Machine-learning estimates, not calculations

baddeleyite-type HfO2, Ba_Hf-Be_Hf complex by ML-HSE06 (remark: shallow levels aren't counted) -> energy of the 0/-2 transition below the conduction band bottom 4.25 eV
Al2O3 (R-3c), Cu hopping via vacancies, corundum, on Al's site, paired with a vacancy of Al, charge -4 by surrogate r2SCAN -> long-range migration barrier 2.33 eV
3C-SiC (F-43m), complex of the Cl_C substitutional defect and B at a site normally held by Si at nearest-neighbour separation by ML-predicted HSE06 -> binding energy with pair and constituents neutral 4.03 eV
wurtzite GaN (P63mc), complex of a single W atom replacing Ga and the C-on-Ga substitution at nearest-neighbour separation by ML-HSE06 (remark: shallow levels aren't counted) -> +4/+3 thermodynamic level (from VBM) 0.89 eV
tetragonal ZrO2, Mg(Zr) diffusing via V(Zr) in the -6 charge state by ML-estimated r2SCAN -> rate-limiting migration barrier 2.68 eV
HfZrO4 (Pc), Al on Hf's site next to Sb on Hf's site, an ordered alloy by surrogate HSE06 -> binding energy with pair and constituents neutral 3.58 eV
diamond cubic Si, Bi-on-Si substitution in the first coordination shell of an extra Mn atom between lattice sites by ML-HSE06 -> stabilization energy of the pair in Bi_Si(0) + Mn_i(0) → Bi_Si–Mn_i(0) 0.44 eV